Surrogate-model predictions

Compound; Functional; Remark; Ideal work of separation (W_sep) [J m⁻²]
P42/mnm NiF2(100) on I-42d AgInTe2(110); ML-predicted r²SCAN+rVV10; -; 0.45
L10 NbIr(101)/tetragonal CuAu(101); ML-predicted r²SCAN+rVV10; -; 3.2
I41/amd Sn(100) on P63/mmc WSe2(0001); ML-predicted r²SCAN+rVV10; this method failed a lab check: work of separation; 0.4
cubic Mg3NF3(100)/hexagonal KSnAs(10-10); ML-predicted r²SCAN+rVV10; -; 0.65
trigonal TiSe2(0001)/monoclinic NdSe2(100); ML-predicted r²SCAN+rVV10; this method failed a lab check: work of separation; 0.37
MAX-phase Ti2GaN(0001)/B20 PdGa(111); ML-predicted r²SCAN+rVV10; -; 3.95
Fm-3m InTe(111) on Cmmm BiTi8O7(010); ML-predicted r²SCAN+rVV10; -; 1.07
L21 Co2FeAl(110)/orthorhombic RuAs2(001); ML-predicted r²SCAN+rVV10; this method failed a lab check: work of separation; 3.36
B2 VTc(110)/cubic ScB12(110); ML-predicted r²SCAN+rVV10; -; 5.43
Fm-3m Ni(110) on Pm-3m RuAl(110); ML-predicted r²SCAN+rVV10; -; 4.48
cubic LaPd3(111)/cubic HfB12(111); ML-predicted r²SCAN+rVV10; -; 3.38
monoclinic NbSb2(001)/paraelectric BaAl2O4(0001); ML-predicted r²SCAN+rVV10; this method failed a lab check: work of separation; 1.69